Estimated by a model fitted to DFT

Calculations on the nearest-neighbour configuration of F at a site normally held by P and substitutional Se on the P site in zinc-blende InP (F-43m) with ML-HSE06 yield a complex binding energy, F_P(+2) + Se_P(+1) → F_P–Se_P(+3) of -0.42 eV.
Calculations on Co at an interstitial site next to one Cd atom in place of a host Ga atom in zinc-blende GaP with estimated HSE06 (remark: shallow levels aren't counted) yield a location of ε(0/-1) above the valence band edge of 2.2 eV.
With estimated r2SCAN, we obtain for migration of interstitial Ge in AlAs (F-43m) (zinc-blende, charge +4) a migration barrier of 1.98 eV.
Calculations on the K_i defect as a nearest neighbour of substitutional Sn on the Al site in α-Al2O3 with ML-predicted HSE06 yield a binding energy for Sn_Al(+1) + K_i(+1) → Sn_Al–K_i(+2) of -0.32 eV.
Calculations on nickel replacing a copper atom paired with interstitial iron in Cu2O (Pn-3m) with estimated HSE06 yield a Fermi-level-dependent binding energy at mid-gap of 0.67 eV.
With ML-predicted r2SCAN, we obtain for La(i) carrying total charge +3 in orthorhombic YF3 a kinetic barrier to long-range diffusion of 2.11 eV.
With surrogate HSE06, we obtain for a complex of antimony substituting for carbon and interstitial oxygen in diamond an energy released by the reaction Sb_C(+1) + O_i(-2) → Sb_C–O_i(-1) of 3.17 eV.
Calculations on a complex of a vacancy on the S sublattice and a single Li atom replacing Mo at nearest-neighbour separation in bulk 2H-MoS2 with ML-estimated HSE06 yield a binding energy at E_F = the valence band's top of 1.62 eV.
Calculations on Ba on Zr's site next to Sr on Zr's site in monoclinic ZrO2 with estimated HSE06 yield a binding energy (positive if they attract) (between neutral defects) of 1.54 eV.
With ML-predicted HSE06, we obtain for the nearest-neighbour pair of a single Si atom replacing In and the O interstitial in In0.5Ga0.5As, with In and Ga in alternate (001) planes (the real alloy is mostly random) a complex binding energy with E_F at the valence band's top of 0.48 eV.
Calculations on C on O's site next to P on Hf's site in monoclinic HfO2 (P21/c) with ML-HSE06 yield a binding energy (positive if they attract) (C_O(-2) + P_Hf(-3) → C_O–P_Hf(-5)) of -0.4 eV.
With ML-estimated HSE06, we obtain for Be migration by the interstitial mechanism in LiTaO3 (R3c) (rhombohedral, charge +2) an energy barrier for diffusion (excluding formation) of 1.06 eV.